Machine-learning estimates for known or invented materials (not simulated directly)

[ML-BEEF-vdW, on RPBE's structures] Nb₆Si₅(131) surface (C2/m, no. 12): adsorption energy of O by BEEF-vdW = -1.74 eV
[ML-HSE06+SOC] In0.6875Ga0.3125As0.625Sb0.375/In0.5Al0.5As0.9375Sb0.0625 on InP(001) (remark: this method failed a lab check): hole barrier from the first layer into the second = 0.70 eV
[ML-r²SCAN+rVV10] Pt(001) on NbO(110) (niobium monoxide structure) (remark: this method failed a lab check): work of separation = 4.19 J/m²
[ML-r2SCAN] crystalline Ta3NiN4 on amorphous Al2O3 (remark: a learned potential made the glass): unrelaxed work of separation = 1.10 J/m²
[ML-r²SCAN with HSE06's shift] amorphous As40Si8S43Se9 (remark: a learned potential made the glass; this method failed a lab check): predicted Tauc gap = 1.85 eV
[ML-r²SCAN+rVV10] Fr3KNa2As2 (P3m1): hole mass = 2.65 m_e
[ML-r2SCAN] Pd2CuMg (I4/mmm): shear modulus = 51 GPa
[ML-r²SCAN+rVV10] Pb₂V₃Nb₃S₁₂(0001) surface (P6₃/mcm, no. 193): surface energy = 0.34 J/m2
[ML-r²SCAN+rVV10 with HSE06 band edges] P6/mmm YCu5(10-10) on P-6m2 GaSe(0001) (remark: this method failed a lab check): electron barrier = 0.78 eV
[ML-r2SCAN] CoBe4Si (F-43m): bulk modulus = 170 GPa
[ML-r²SCAN+rVV10 with HSE06 band edges] MoWS₄ (Amm2, no. 38), vanadium substitutional on molybdenum, at the chemical potential limit most favorable to the defect (remark: further charges may be stable): formation energy with Fermi level in mid gap = -0.30 eV
[ML-r2SCAN] melt-quenched amorphous barium zirconium aluminum titanium oxide (Zr/(Ba+Zr+Al+Ti) = 0.2, Al/(Ba+Zr+Al+Ti) = 0.19, Ti/(Ba+Zr+Al+Ti) = 0.05) (remark: a learned potential made the glass): static dielectric constant = 15.3